Q: What does ML-r2SCAN with HSE06 band edges give for a RuO2 contact on 6H-SiC(0001) (remark: this method failed a lab check)?
A: The electron barrier is 1.62 eV.

Task: estimate the ML-DFT-r2SCAN result for Pr3AlCu3Ir2 [Cm] (remark: 4f levels left out).
Answer: estimated band gap 0.00 eV

Q: What does ML-HSE06 with spin–orbit coupling give for Y2SnSe4 [R-3m]?
A: The electron effective mass is 0.59 m_e.

Q: What does ML-r2SCAN+rVV10 give for Fm-3m BaS(100) on Pmn21 Cu2CdGeS4(110) (remark: this method failed a lab check)?
A: The work of separation is 0.51 J/m².

Q: What does ML-DFT-HSE06 give for SnF4 [I41/a]?
A: The estimated band gap is 5.71 eV.

Task: estimate the ML-DFT-r2SCAN result for Cd2Sn7Te10 [R-3m].
Answer: formation energy -0.29 eV/atom

Task: estimate the ML-DFT-r2SCAN result for Ba2Ac3Cu4Sn2S12 [P-42m] (remark: without LO-TO splitting).
Answer: highest zone-center phonon 348 cm-1

Task: estimate the ML-r2SCAN+rVV10 result for Rh6NbO12 [R-3].
Answer: formation energy -1.29 eV/atom

Task: estimate the ML-r2SCAN+rVV10 result for glassy Zr0.57Ta0.32Hf0.11O2.16 (remark: a learned potential made the glass).
Answer: density 6.83 g/cm³

Task: estimate the ML-DFT-r2SCAN result for the (102) surface plane of Fe6PdSi [P4/mmm].
Answer: surface energy 2.17 J/m2

Q: What does ML-r2SCAN+rVV10 give for CsLi2(NH2)3 [Pm-3m]?
A: The estimated band gap is 2.95 eV.

Task: estimate the ML-DFT-r2SCAN result for a neutral O monovacancy in Am4Ru4O13 [R-3m] (O-rich).
Answer: formation energy 3.66 eV

Task: estimate the ML-r2SCAN+rVV10 result for Pd(111) on Sc-ended ScB2(0001) (aluminium diboride structure) (remark: this method failed a lab check).
Answer: work of separation 5.01 J/m²

Q: What does ML-r2SCAN+rVV10 give for glassy Si0.66Hf0.23Ti0.11O2 (remark: a learned potential made the glass)?
A: The density is 3.77 g/cm³.

Task: estimate the ML-DFT-r2SCAN result for the (131) surface of Sb6N [C2/m].
Answer: work function 4.27 eV

Task: estimate the ML-r2SCAN with HSE06 band edges result for Al on Ti's site in PbTiO3 [P4mm] (in the growth that favours it most) (remark: further charges may be stable).
Answer: formation energy with Fermi level in mid gap 0.05 eV

Task: estimate the ML-DFT-r2SCAN result for CdGaAsSe [P3m1].
Answer: electronic permittivity by r2SCAN 9.4

Q: What does ML-r2SCAN+D4 give for the (0001) surface plane of Ge2Ag2Te5 [P-3m1]?
A: The surface energy is 0.17 J/m2.

Task: estimate the ML-r2SCAN+rVV10 result for Sr5MgVS4N3 [Imma].
Answer: formation energy -1.78 eV/atom

Task: estimate the ML-DFT-r2SCAN result for the (100) surface plane of Zr3NbN4 [Pm-3m].
Answer: surface energy 1.52 J/m2

Task: estimate the ML-DFT-r2SCAN result for Ir6Ga5Si [Immm].
Answer: bulk modulus 243 GPa

Task: estimate the ML-HSEsol result for Mg3BeSe2S2 [P1].
Answer: static dielectric constant 6.9

Task: estimate the ML-r2SCAN, quasi-harmonic to first order result for Co3Bi [I4/mmm].
Answer: mean linear thermal expansion at 300 K by r2SCAN 18.2 10⁻⁶/K

Q: What does ML-DFT-r2SCAN give for the (11-26) surface plane of K4La3US8 [R-3m]?
A: The ionization potential is 2.50 eV.

Task: estimate the ML-DFT-r2SCAN result for a TiZn3 contact on H-terminated diamond(110).
Answer: interface energy 0.37 J/m²

Task: estimate the ML-HSEsol result for Li3Mg2Al21CdP24 [R3].
Answer: estimated band gap 2.44 eV

Q: What does ML-r2SCAN+rVV10 give for the (0001) surface of BeSbAs [P3m1]?
A: The surface energy is 0.58 J/m2.

Q: What does ML-DFT-r2SCAN give for the amorphous SiO2/HfO2 interface modified by an oxide layer of 75 at.% Zr and 25 at.% Po on a cation basis (remark: a learned potential made the glass; this method failed a lab check; the HfO2 is largely crystalline)?
A: The threshold shift is -0.532 V.

Task: estimate the ML-DFT-r2SCAN result for Hf3ZnO [Cmcm].
Answer: formation energy -1.27 eV/atom

Task: estimate the ML-r2SCAN+rVV10 result for amorphous Zr43Ni34Si23 oxide (remark: a learned potential made the glass).
Answer: density 4.68 g/cm³

Task: estimate the ML-DFT-r2SCAN result for a dilute solid solution of copper in face-centered cubic hafnium.
Answer: heat of solution from its element 0.56 eV

Q: What does ML-DFT-r2SCAN give for AgZn4Ga5 [C2/m]?
A: The estimated band gap is 0.00 eV.